Surrogate-model predictions

Compound, Theory, Remark, Work of separation [J/m²]
Ni3N(10-11)/BaF2(110) interface, estimated r2SCAN+rVV10, this method failed a lab check: work of separation, 1.09
Nb3B4(001)/CaF2(110) interface, estimated r2SCAN+rVV10, this method failed a lab check: work of separation, 0.89
Fm-3m YSb(100) on Fm-3m ThP(100), estimated r2SCAN+rVV10, -, 0.76
Cmcm HfSi2(001) on P63/mmc Ti3Al(10-10), estimated r2SCAN+rVV10, -, 3.99
MgTe2(110)/LiAlSi(110) interface, estimated r2SCAN+rVV10, -, 1.02
CrB(111)/Sn(100) interface, estimated r2SCAN+rVV10, -, 1.9
TaGe2(0001)/YGa2(11-20) interface, estimated r2SCAN+rVV10, -, 2.84
Mo(100)/cubic ZnS(110) interface, estimated r2SCAN+rVV10, this method failed a lab check: work of separation, 2.32
PrHg(111)/SrTiO3(100) interface, estimated r2SCAN+rVV10, this method failed a lab check: work of separation, 1.87
P41212 Ti5Si4(001) on P4/mmm SrNb4O6(001), estimated r2SCAN+rVV10, -, 1.81
YCo5(10-10)/NaInS2(10-14) interface, estimated r2SCAN+rVV10, this method failed a lab check: work of separation, 1.7
Cu2MgSiS4(010)/LaSeF(0001) interface, estimated r2SCAN+rVV10, -, 0.44
Nb2Se3(10-1)/Zr3GeO8(001) interface, estimated r2SCAN+rVV10, this method failed a lab check: work of separation, 0.42
BaAg5(10-10)/CuSe2(010) interface, estimated r2SCAN+rVV10, -, 1.65
K2MgH4(001)/Rb2P3(111) interface, estimated r2SCAN+rVV10, -, 0.28
Zn(0001) on a brookite-structured TiO2(110) substrate, estimated r2SCAN+rVV10, this method failed a lab check: a work of adhesion's change between two substrates, 0.54
YSe(100)/Pt2Te3(0001) interface, estimated r2SCAN+rVV10, -, 0.93
Y2Ti2O7(110)/CuBr(110) interface, estimated r2SCAN+rVV10, -, 0.42
Pnma Ni2Si(101) on P63/mmc Tb(10-10), estimated r2SCAN+rVV10, -, 3.64
P6/mmm YCu5(0001) on Pm-3m BaSnO3(100), estimated r2SCAN+rVV10, this method failed a lab check: work of separation, 3.04
P63/mmc Ti3SiC2(0001) on 6H SiC(0001)B, estimated r2SCAN+rVV10, this method failed a lab check: work of separation, 6.31
La10Si8O3(10-10)/IrO2(101) interface, estimated r2SCAN+rVV10, -, 3.58
YGa2(0001)/LiGa(110) interface, estimated r2SCAN+rVV10, -, 1.82
P63/mmc Ru(0001) on Pm-3m FeRh(110), estimated r2SCAN+rVV10, -, 4.63
NiO(100)/AlO2H(100) interface, estimated r2SCAN+rVV10, -, 0.87
Immm Nb3B4(001) on P21/m TiS3(10-1), estimated r2SCAN+rVV10, this method failed a lab check: work of separation, 3.77
MgI2(0001)/Ba2ZnSb2(110) interface, estimated r2SCAN+rVV10, -, 0.22
LaOBr(001)/SrZn2As2(10-11) interface, estimated r2SCAN+rVV10, -, 0.32
R3m NiS(02-21) on F-43m GaP(110), estimated r2SCAN+rVV10, this method failed a lab check: work of separation, 1.03
KTaO3(110)/LaTaO4(100) interface, estimated r2SCAN+rVV10, -, 1.27
Cs2TeCl6(111)/PbTi3O7(001) interface, estimated r2SCAN+rVV10, -, 0.53
TaNi3(010)/TiRe(111) interface, estimated r2SCAN+rVV10, -, 5.81